BaAu$_2$O$_4$ (space group Pnma, #62), Ba_Au–Au_Ba double antisite, charge: 0
functional: ML-r2SCAN
defect formation energy E$_{form}$ of a closely spaced antisite pair: 4.12 eV

melt-quenched amorphous Al$_{0.88}$Ga$_{0.12}$O$_{0.846}$N$_{0.436}$
functional: ML-r2SCAN+rVV10
remark: a learned potential made the glass
ρ: 3.37 g/cc

GeRh$_2$Pb$_6$S$_5$O$_5$ (space group Cm, #8)
functional: ML-HSE06
estimated electronic band gap: 1.28 eV

Sr$_8$Mn$_3$ZnSe$_4$O$_{24}$ (space group P2$_1$2$_1$2$_1$, #19)
functional: ML-r2SCAN+rVV10
ΔE$_f$: -2.20 eV per atom

K$_2$Ba$_2$SiGe$_2$ (space group Cmcm, #63)
functional: ML-r2SCAN
ΔE$_f$: -0.41 eV per atom

monolayer WSe2 on TiS2
functional: ML-r2SCAN+rVV10
work per unit area to rigidly separate the interface: 0.31 J/m^2

a-HfO$_2$ with a W$_3$C metal gate
functional: ML-r2SCAN
remark: a learned potential made the glass; this method failed a lab check
Φ$_m$,eff: 4.00 eV

HgBe$_2$Te$_3$(021) surface (space group Pcca, #54), from the bulk band edges
functional: ML-r2SCAN
ionization potential (IP): 5.25 eV

YScTeO6 (space group P-31c), (0001) surface, from the bulk band edges
functional: ML-HSE06
ionization potential (IP): 8.06 eV

Ca$_3$As$_4$ (space group Fdd2, #43)
functional: ML-HSE06
estimated electronic band gap: 1.01 eV

Al$_3$Fe$_3$Ag$_2$O$_{10}$ (space group P2/c, #13)
functional: ML-r2SCAN
ΔE$_f$: -2.06 eV per atom

melt-quenched amorphous Si$_{0.63}$Sc$_{0.15}$Mg$_{0.14}$Al$_{0.08}$O$_{1.593}$N$_{0.102}$
functional: ML-HSE06
remark: a learned potential made the glass
estimated band gap E$_g$ including band-tail states: 5.00 eV

LiBa$_2$(CN$_2$)Br$_3$ (space group Fd-3m, #227)
functional: ML-r2SCAN
electronic dielectric constant: 3.37

LaLuO$_3$(100)/Pt$_2$Ge(10-10)
functional: ML-r2SCAN+rVV10
remark: this method failed a lab check
interfacial work of separation: 1.72 J/m^2

BaCaO2(0001) slab (space group No. 166), from the bulk band edges
functional: ML-r2SCAN
ionization potential (IP): 2.01 eV

Mn2FeO3 (space group P2)
functional: ML-r2SCAN+U and HSE06
static relative permittivity: 15.9